# Machine-learning estimates for materials that may not exist (not calculations)

ML-DFT (r2SCAN) gives ScHf2Rh5 (#215) a Drude plasma frequency of 3.6 eV.
ML-r²SCAN+rVV10 predicts that Rb2YbMgAs2 (#115) (at 300 K) has an isotopically pure lattice thermal conductivity of 1.9 W/m·K.